Estimated by a model fitted to DFT

crystal; symmetry; case; method; result
bixbyite In2O3; -; Mo_In-Ti_In complex; ML-HSE06; fixed-charge binding energy (q = +2) -0.29 eV
quartz (SiO2); P3221; 1NN complex of one Be atom in an interstitial position with Y substituting for Si; estimated HSE06; pair binding energy (Y_Si(-1) + Be_i(0) → Y_Si–Be_i(-1)) 0.64 eV
beta-Ga2O3; C2/m; Be on Ga's site next to interstitial Na; ML-HSE06; binding energy of the complex formed via Be_Ga(-1) + Na_i(+1) → Be_Ga–Na_i(0) 1.05 eV
hexagonal GaN; -; substitutional C on the N sublattice next to substitutional Y on the Ga sublattice; estimated HSE06; pair binding energy at total charge +3 0.8 eV
h-BN; P63/mmc; Ba_B-K_i complex; ML-HSE06; binding energy for all-neutral constituents 5.12 eV
4H-SiC; -; nearest-neighbor pair of Bi replacing a Si atom and an Au atom occupying a Si site; ML-predicted HSE06; binding energy for E_F pinned at the conduction band's bottom -0.04 eV
monoclinic HfO2; -; complex of F substituting for O and Mn substituting for Hf; surrogate HSE06; binding energy (positive if they attract) (F_O(+1) + Mn_Hf(+1) → F_O–Mn_Hf(+2)) -0.11 eV
2H-MoS2; -; Fe on Mo's site next to a vacancy of S; estimated HSE06; charge-neutral pair binding energy 0.09 eV
silicon; -; nearest-neighbor pair of a Si vacancy and Ag replacing a Si atom; surrogate HSE06; binding energy (positive if they attract) (Ag_Si(-1) + v_Si(-1) → Ag_Si–v_Si(-2)) 3.02 eV
wurtzite AlN; P63mc; nearest-neighbor pair of phosphorus replacing an aluminum atom and a carbon atom occupying a nitrogen site; ML-predicted HSE06; binding energy for C_N(-1) + P_Al(0) → C_N–P_Al(-1) 1.04 eV
zinc-blende GaAs; -; P on Ga's site next to Sn on Ga's site; estimated HSE06; association energy for P_Ga(0) + Sn_Ga(+1) → P_Ga–Sn_Ga(+1) 0.21 eV
ZrSiO4; I41/amd; Li occupying one Si site immediately neighbouring the Mg-on-Zr substitution; estimated HSE06; binding energy (positive if they attract) (Fermi level at mid-gap) -1.82 eV